Estimated by a model fitted to DFT

We ran ML-predicted HSE on Pd on Si's site next to interstitial Ni in zinc-blende SiGe in F-43m (an ordered alloy) and found that its binding energy (positive if they attract) (Pd_Si(0) + Ni_i(0) → Pd_Si–Ni_i(0)) is 0.48 eV. When the complex formed by a vacant sulfur site and a nickel interstitial defect in zinc-blende SZn in F-43m is calculated with surrogate HSE, the binding energy (positive if they attract) (Fermi level at the valence band's top) is -1.3 eV.